Estimates, from a fitted model

ML-estimated thermal conductivity κ [W m⁻¹ K⁻¹]:
Pr2OsO5 is 3.0
KIn2Se3 is 1.3
NaGaS2 is 3.5
LiTeAs2O7 (P21, #4) is 1.9
Mg1.95Co0.05Ge is 4.2
RbHf3 is 14
Rb3Bi2I6Cl3 is 0.24
SmS2 (P4/nmm, #129) is 2.2
Mg(GaTe2)2 is 2.1
TiTe5 is 5.9
Al2SnB2Cl2O6 is 2.3
NaAlS2 is 3.2
Ni3Se2Tl2 is 6.9
Fe2PbO5 is 5.2
MgSb (Pbca, #61) is 2.9
La3Sm5Hf2Mo4O28 is 1.8